Estimated by a model fitted to DFT

Task: estimate the estimated HSE06 result for a vacancy of O next to interstitial Fe in orthorhombic Si2N2O.
Answer: binding energy for E_F pinned at the valence band's top -1.43 eV

Task: estimate the ML-predicted HSE06 result for a single Nb atom replacing Hf paired with the Cu_i defect at nearest-neighbour distance in ferroelectric orthorhombic HfO2.
Answer: binding energy (positive if they attract) (between neutral defects) 1.48 eV